Crystal; Space group; Functional; Theoretical density [g/cc]
Os2TaGa; P4/mmm; ML-r2SCAN; 17.6